# Estimates from a network trained on simulations for real and hypothetical materials (not simulated directly)

BaZrN2 (P4/nmm), Zr on Ba's site, in the growth that favours it most / ML-r2SCAN with HSE06 band edges (remark: further charges may be stable) / formation energy for EF in the middle of the band gap 0.5 eV
chalcopyrite magnesium germanium diarsenide, point defect Li_Mg / an ML model of the study of a defect (r2SCAN, against HSE06's band edges) (remark: further charges may be stable) / ΔHf of the defect at EF = E_VBM + Eg/2 in its most favorable growth limit 0.4 eV
BiBrHfO9Sn6 (P4/nmm), point defect Vac_Br, in the growth that favours it most / ML-r2SCAN+rVV10 with HSE06 band edges (remark: further charges may be stable) / formation energy for EF in the middle of the band gap 0.5 eV
BaGe2O7Zn2 (Cm), point defect Vac_O, in the growth that favours it most / ML-r2SCAN with HSE06 band edges (remark: further charges may be stable) / formation energy for EF in the middle of the band gap 0.5 eV
BCu2InSe4 (I-4), point defect As_Se, in the growth that favours it most / ML-r2SCAN with HSE06 band edges (remark: further charges may be stable) / formation energy for EF in the middle of the band gap 0.7 eV
AlSe3 (P21/m), point defect I_Se, in the growth that favours it most / ML-r2SCAN+rVV10 with HSE06 band edges (remark: further charges may be stable) / formation energy for EF in the middle of the band gap 1.6 eV
In5P3S3 (Pmm2), point defect S_In, in the growth that favours it most / ML-r2SCAN with HSE06 band edges (remark: further charges may be stable) / formation energy for EF in the middle of the band gap 2.8 eV
In7AlSb8 (F-43m), interstitial B / an ML model of the study of a defect (r2SCAN+rVV10, against HSE06's band edges) (remark: further charges may be stable) / ΔHf of the defect at EF = E_VBM + Eg/2 in its most favorable growth limit 4.1 eV
terbium orthotantalate (TbTaO4) (C2/c), point defect Zr_Ta, in the growth that favours it most / ML-r2SCAN with HSE06 band edges (remark: further charges may be stable) / formation energy for EF in the middle of the band gap -0.3 eV
Bi2O2Se3Sr2 (C2/m), point defect Li_Sr, in the growth that favours it most / ML-r2SCAN with HSE06 band edges (remark: further charges may be stable) / formation energy for EF in the middle of the band gap 0.0 eV
CdZn2S3 (Cc), Tm on Zn's site, in the growth that favours it most / ML-r2SCAN with HSE06 band edges (remark: further charges may be stable) / formation energy for EF in the middle of the band gap 0.7 eV
Br5Ca4P (C2/m), point defect Li_Ca / an ML model of the study of a defect (r2SCAN+rVV10, against HSE06's band edges, with one trapped carrier's self-interaction removed) (remark: further charges may be stable) / ΔHf of the defect at EF = E_VBM + Eg/2 in its most favorable growth limit 0.6 eV
SrSb2O6 (P-31m), interstitial Sr, in the growth that favours it most / ML-r2SCAN with HSE06 band edges (remark: further charges may be stable) / formation energy for EF in the middle of the band gap 0.8 eV
K2S14Zn13 (P-4m2), point defect Vac_Zn, in the growth that favours it most / ML-r2SCAN with HSE06 band edges (remark: further charges may be stable) / formation energy for EF in the middle of the band gap 0.5 eV
CaHfSe6Y2 (Iba2), point defect La_Ca, in the growth that favours it most / ML-r2SCAN+rVV10 with HSE06 band edges (remark: further charges may be stable) / formation energy for EF in the middle of the band gap -0.5 eV
GaIn3S4 (P21/m), point defect Ga_S, in the growth that favours it most / ML-r2SCAN+rVV10 with HSE06 band edges (remark: further charges may be stable) / formation energy for EF in the middle of the band gap 1.7 eV